These calculated values have been blurred a little, so none is exact

Calculations on a vacancy on the O sublattice next to Y incorporated on the Hf sublattice in o-HfO2 (space group #29) with approximate HSE06 yield a charge-state transition level (+/2+) referenced to the VBM of 0.57 eV.
With approximate HSE06, we obtain for a F interstitial defect next to Ca incorporated on the Ga sublattice in hexagonal GaN (remark: Ca_Ga–F_i(0) can rearrange into a lower defect; Ca_Ga–F_i can rearrange into a lower defect; F_i can rearrange into a lower defect) a binding energy (Ca_Ga⁻ + F_i⁺ → (Ca_Ga–F_i)⁰, isolated defects minus complex) of 1.16 eV.